Estimates, from a fitted model

# ML-estimated elastic constant C12 [GPa]; ML-estimated Debye temperature [K]; ML-estimated highest optical phonon frequency [cm⁻¹]
Y$_{0.71}$Mo$_{0.29}$ = 42.8, 243, 190
Si$_2$Pb = 38.9, 260, 460
Zr$_3$P$_4$ = 65, 422, 390
Rb$_2$AgBiCl$_6$ = 20.9, 164, 280